Surrogate-model predictions

| Crystal | Symmetry | Case | Functional | Remark | Result |
|---|---|---|---|---|---|
| bixbyite In2O3 | Ia-3 | Al on In's site next to Br on O's site | estimated HSE06 | - | association energy for Al_In^• + Br_O^••• -> (Al_In-Br_O)^•••• (positive means attraction) 0.36 eV |
| MgO | - | Na_i-Cd_Mg complex | estimated HSE06 | shallow levels aren't counted | E_CBM - E(+1/0) 0.69 eV |